Mn4Fe9O17 [P1]
functional: ML-r²SCAN+U
hole mass: 6.9 m_e